Machine-learning estimates, not calculations

cubic aluminum arsenide [F-43m, no. 216], Ge_i diffusion, zinc-blende, -2 charge state / ML-predicted HSE06 / migration barrier: 1.04 eV
4H-SiC [P63mc], Sc on Si's site next to interstitial Cl / surrogate HSE06 / complex binding energy (energy released on pairing) for neutral pair from neutral constituents: 3.77 eV
zinc-blende gallium antimonide, substitutional Li impurity at the Ga site next to interstitial K (Li_Ga–K_i) / ML-predicted HSE06 / complex binding energy (energy released on pairing) for Fermi level at the conduction band minimum: 0.64 eV
rhombohedral alumina [R-3c, no. 167], Mo_i diffusion, corundum, +1 charge state / ML-estimated HSE06 / migration barrier: 2.99 eV
antiferrodistortive strontium titanate, substitutional Si impurity at the Ti site next to interstitial Ni (Si_Ti–Ni_i) / ML-HSE06 / complex binding energy (energy released on pairing) for Si_Ti^{0} + Ni_i^{1+} -> (Si_Ti-Ni_i)^{1+}: 0.22 eV
monoclinic hafnium oxide [P21/c, no. 14], O vacancy next to interstitial Mn (V_O–Mn_i) / ML-predicted HSE06 / complex binding energy (energy released on pairing) for neutral pair from neutral constituents: 1.24 eV
c-silicon, substitutional P next to interstitial Cr (P_Si–Cr_i) / ML-estimated HSE06 (remark: shallow levels aren't counted) / charge-state transition level (2+/1+) referenced to the VBM: 0.57 eV
monoclinic gallium oxide, substitutional In impurity at the Ga site next to a substitutional Li impurity at the Ga site (In_Ga–Li_Ga) / surrogate HSE06 / complex binding energy (energy released on pairing) for In_Ga^{0} + Li_Ga^{1+} -> (In_Ga-Li_Ga)^{1+}: 0.09 eV